crystal & symmetry & theory & m$_h$ (∥ ab) [mₑ] \\
\hline
AgSr$_3$Be$_3$(BO$_3$)$_3$F$_4$ & R3m & ML-r2SCAN meta-GGA & 7.2 \\
BaMnNb$_2$O$_8$ & P$\bar{3}$ & ML-r2SCAN+U & 4.9 \\
K$_4$HgBr$_6$ & P4/mnc & ML-r2SCAN+rVV10 & 3.11 \\
AcIn$_6$HSe$_{10}$ & P6$_3$/mmc & ML-r2SCAN meta-GGA & 1.31 \\
Rb2La2IrO7 & P4/ncc & ML-r2SCAN meta-GGA & 9.6 \\
Ag$_3$TlBe$_2$F$_8$ & P$\bar{3}$m1 & ML-r2SCAN meta-GGA & 9.7 \\
NdYMo2O8 & I-4 & ML-r2SCAN+U & 4.0 \\
Mg2Si2Se6 & R-3 & ML-r2SCAN+rVV10 & 0.94 \\
BaThAs$_2$ & R$\bar{3}$m & ML-r2SCAN+rVV10 & 0.44 \\
BiCrSbO6 & P42nm & ML-r2SCAN+U & 3.3 \\
RbNaTl$_2$Cl$_8$ & I$\bar{4}$ & ML-r2SCAN+rVV10 & 6.7 \\
Ba3SnO4 & R-3c & ML-r2SCAN+U & 1.09 \\
Ca$_3$NiO$_4$ & R$\bar{3}$c & ML-r2SCAN+U & 5.7 \\
SnIn2Te4 & P4222 & ML-r2SCAN+rVV10 & 0.64 \\
BaTcH$_9$ & P6$_3$/mmc & ML-r2SCAN meta-GGA & 1.66 \\
BaEuCu2Te2F2 & P4mm & ML-r2SCAN meta-GGA & 17.5 \\
CsLiZnPo2 & I-4m2 & ML-r2SCAN+rVV10 & 0.65 \\
KMnRbCl$_6$ & P312 & ML-r2SCAN+rVV10 & 11.4 \\
K3SmIn3B12S12I & No. 182 & ML-r2SCAN meta-GGA & 2.86 \\
Nb$_2$Pt$_2$InSn & I$\bar{4}$2d & ML-r2SCAN meta-GGA & 1.32 \\
MnScTaO$_6$ & P$\bar{3}$1c & ML-r2SCAN+U & 4.6 \\
Ce$_2$CoPdO$_6$ & R$\bar{3}$ & ML-r2SCAN+U & 3.5 \\
BiHS & P6$_3$/mmc & ML-r2SCAN meta-GGA & 0.47 \\
Na3Pb2PaO6 & I-42m & ML-r2SCAN meta-GGA & 1.22 \\